Learned estimates of DFT results for possibly hypothetical materials (not first-principles results).

Crystal  Space group  System  Theory  Ionisation energy [eV]
MoTiSc2O8 (112)  Cmmm  from the bulk band edges  ML-HSE06 hybrid DFT  7.97
CP2 (001)  P21/c  from the bulk band edges  ML-HSE06 hybrid DFT  5.63
CoBaO2Br (010)  Cmcm  from the bulk band edges  ML-HSE06 hybrid DFT  6.86
Ga4SiO8 (20-1)  C2/m  from the bulk band edges  ML-r2SCAN meta-GGA  9.19